Machine-learning estimates, not calculations

formula & method & remark & separation work [J m-2] \\
\hline
LiZn(110) [Fd$\bar{3}$m]/Pd$_3$B(010) [Pnma] interface & surrogate r2SCAN+rVV10 & - & 3.01 \\
ZrC(100) [Fm$\bar{3}$m]/LiBr(100) [Fm$\bar{3}$m] interface & surrogate r2SCAN+rVV10 & this method failed a lab check: work of separation & 0.41 \\